Formula & Space group & Method & Estimated band gap [eV] \\
\hline
CrAu$_2$PtO$_6$ & P2 & ML-hybrid DFT (HSE06) & 0.3 \\
Ga$_4$Sc$_2$Sr$_4$Ra$_2$O$_{15}$ & C2/c & ML-hybrid DFT (HSE06) & 5.2 \\
Fr$_3$FCl$_2$ & P$\bar{3}$m1 & ML-hybrid DFT (HSE06) & 5.5 \\
Zn$_2$Ti$_3$YGe$_2$N$_9$ & P$\bar{1}$ & ML-DD-r²SCANH with spin-orbit coupling & 3.0 \\
Co$_3$Ta$_2$P & P6$_3$/mmc & ML-hybrid DFT (HSE06) & 0.0 \\
K3ScNb2O8 & P-3m1 & ML-hybrid DFT (HSE06) & 5.7 \\
ZrLa$_6$Si$_3$O$_{14}$ & Pna2$_1$ & ML-hybrid DFT (HSE06) & 2.1 \\
SrAl2SnS6 & Cm & ML-hybrid DFT (HSE06) & 2.4 \\